Surrogate-model predictions

Crystal  Theory  Remark  Work of separation [J/m²]
MgAl2O4(110) [Fd-3m] with a ScRh3(110) [Pm-3m] overlayer  ML-estimated r2SCAN+rVV10  this method failed a lab check: work of separation  1.8
Yb(100) [Fm-3m] with a V2C(110) [Pbcn] overlayer  ML-estimated r2SCAN+rVV10  -  2.5